{"formula": "dilithium peroxide(0 0 1) slab", "sg": "P2₁/c, #14", "case": "from the bulk band edges", "xc": "ML-r2SCAN", "valence band maximum below the vacuum level [eV]": 4.26}
{"formula": "bcc Mo(110)/tetragonal SnO₂(110)", "xc": "ML-r²SCAN+rVV10 with HSE06 band edges", "remark": "this method failed a lab check", "E_c − E_F at the interface [eV]": -0.37}
{"formula": "Zr₈Ga₃Si₅Te₈(1 1 4) slab", "sg": "P-4m2, #115", "xc": "ML-r2SCAN", "work function [eV]": 4.43}
{"formula": "amorphous Al58Ta40Y2 oxynitride with 27% N", "xc": "ML-HSE06", "remark": "a learned potential made the glass", "estimated electronic gap counting tail states [eV]": 3.68}
{"formula": "Al₇YN₈", "sg": "Cm, #8", "case": "Tm substituting for Y, Δμ at the growth limit of lowest defect ΔH_f", "xc": "ML-r²SCAN with HSE06 band edges", "remark": "further charges may be stable", "defect formation energy with E_F halfway between the VBM and CBM [eV]": -0.17}
{"formula": "Y₃₅Zr₇Si₁₄Ru₇C₂", "sg": "P-3m1, #164", "xc": "ML-r2SCAN", "bulk modulus K [GPa]": 82}
{"formula": "PdPt2Ge4", "sg": "C2/m", "case": "Ge and Pt on each other's sites, charge: 0", "xc": "ML-r2SCAN", "ΔE for site exchange of a nearby atom pair [eV]": 1.67}
{"formula": "tetragonal MnIr(112)/trigonal BaMg₂Bi₂(0001)", "xc": "ML-r²SCAN+rVV10 with HSE06 band edges", "remark": "this method failed a lab check", "E_c − E_F at the interface [eV]": 0.38}
{"formula": "SnMgTe2", "sg": "R3m", "case": "Mg migration by the vacancy mechanism, charge: 2, path: the easiest", "xc": "ML-r²SCAN+rVV10 on a learned potential's paths", "E_mig [eV]": 0.69}
{"formula": "MgK₂SiSe₄", "sg": "Pmn2₁, #31", "case": "K diffusion via vacancies, ion charge: 1, path: the easiest", "xc": "ML-HSE06 on a learned potential's paths", "E_mig [eV]": 0.35}
{"formula": "monolayer α-In2Se3 (tetrahedral In down) on Ti3C2Cl2", "xc": "ML-r²SCAN+rVV10 with HSE06 band edges", "remark": "this method failed a lab check", "E_c − E_F at the interface [eV]": 0.59}
{"formula": "Pd11B24As", "sg": "R-3m", "case": "(10-11) surface", "xc": "ML-r2SCAN", "work function [eV]": 5.13}
{"formula": "BGa₂As₃", "sg": "Imm2, #44", "xc": "ML-r²SCAN+rVV10", "shear modulus G [GPa]": 63}
{"formula": "InAs₀.₆₂₅P₀.₃₇₅/AlAs₀.₃₇₅Sb₀.₆₂₅ interface (substrate: InAs(001))", "xc": "ML-HSE06 + SOC", "remark": "this method failed a lab check", "E_v(InAs₀.₆₂₅P₀.₃₇₅) - E_v(AlAs₀.₃₇₅Sb₀.₆₂₅) [eV]": -0.17}
{"formula": "AlCuHo", "sg": "Amm2, #38", "xc": "ML-r2SCAN", "bulk modulus K [GPa]": 92}
{"formula": "Nd3Bi3Te8", "sg": "P2/m", "xc": "ML-r2SCAN", "bulk modulus K [GPa]": 30.0}